crystal, space group, theory, result
non-crystalline Ti0.47Mg0.36Y0.17O1.55, -, an ML model of a learned potential, volumetric mass density 4.23 g cm⁻³
(112)-oriented Nb6Si7As5 surface, No. 99, ML-DFT-PBEsol, E_vac − EF 4.45 eV